Values estimated by a neural network for real and hypothetical materials (not simulated directly):

With ML-HSE06 + spin-orbit coupling, we obtain for the Ga$_{0.9375}$In$_{0.0625}$Sb/Al$_{0.875}$In$_{0.125}$Sb heterojunction, pseudomorphic on In$_{0.6875}$Al$_{0.3125}$As(001) (remark: this method failed a lab check) a valence band offset (In$_{0.0625}$Ga$_{0.9375}$Sb relative to In$_{0.125}$Al$_{0.875}$Sb) of 0.4 eV.